Estimates, from a fitted model

compound | ML-estimated band gap [eV]
Ba$_{2}$C$_{15}$Sb$_{12}$Si 1.34
FeLi$_{4}$O$_{6}$Te 2.57
BiH$_{12}$C$_{6}$Se$_{2}$Cl$_{3}$ 2.56
ZnCl 4.09
Pb$_{0.82}$Sr$_{0.18}$S 1.18
C$_{16}$Rb$_{7.75}$Tl$_{0.25}$Cl$_{2}$N$_{2}$O$_{2}$ 2.72
Ca$_{5}$O$_{15}$Ta$_{4}$ 4.47
Ba3Y3B5O15 5.38